Compound, Space group, Method, Estimated band gap [eV]
RbC4O3N2H4Br, P21/c, ML-r²SCAN, 3.5
V2SnCS2, Fm-3m, ML-r²SCAN+rVV10, 0.0